Properties predicted by machine learning for materials that may not exist:

When the (101) facet of K₂CdTiSe₄ [I-42m] is calculated with ML-r2SCAN, the ionization potential is 4.8 eV.

When the β-Ga₁.₅Al₀.₅O₃–β-In₀.₂₅Al₀.₇₅GaO₃ heterointerface on a (001) β-Al₀.₇₅Ga₁.₂₅O₃ substrate is calculated with an ML model of a dielectric-dependent hybrid with spin–orbit coupling (remark: this method failed a lab check), the Ev(first layer) - Ev(second layer) is 0.0 eV.